Machine-learning estimates for possibly hypothetical materials (not first-principles results)

Within ML-r2SCAN with hybrid band edges, amorphous Ba$_{0.8}$Sc$_{0.2}$O$_{1.1}$ deposited on GaN (remark: a learned potential made the glass; this method failed a lab check) is found to have a conduction band discontinuity (Ba$_{0.8}$Sc$_{0.2}$O$_{1.1}$ minus GaN) of 1.04 eV.
amorphous Nb0.6Si0.4O2.3 on InP was studied in ML-r2SCAN with hybrid band edges (remark: a learned potential made the glass; this method failed a lab check), where its conduction band discontinuity (Nb$_{0.6}$Si$_{0.4}$O$_{2.3}$ minus InP) equals 1.60 eV.
amorphous Hf0.8Al0.2O1.9 on SiGe3 was studied in ML-r2SCAN with hybrid band edges (remark: a learned potential made the glass; this method failed a lab check), where its conduction band discontinuity (Hf$_{0.8}$Al$_{0.2}$O$_{1.9}$ minus SiGe$_{3}$) equals 2.44 eV.
amorphous Nb0.8Ga0.2O2.3 on 4H-SiC was studied in ML-r2SCAN with hybrid band edges (remark: a learned potential made the glass; this method failed a lab check), where its conduction band discontinuity (Nb$_{0.8}$Ga$_{0.2}$O$_{2.3}$ minus 4H-SiC) equals -0.09 eV.